Machine-learning estimates, not calculations

With ML-HSE06, we obtain for Sr on Al's site next to interstitial Be in α-Al2O3 (R-3c) an energy released by the reaction Sr_Al(0) + Be_i(+2) → Sr_Al–Be_i(+2) of 0.58 eV. Calculations on a complex of substitutional I on the O sublattice and Sb on the Ga site in β-Ga2O3 with surrogate HSE06 yield an association energy for I_O(+3) + Sb_Ga(+2) → I_O–Sb_Ga(+5) of -1.86 eV.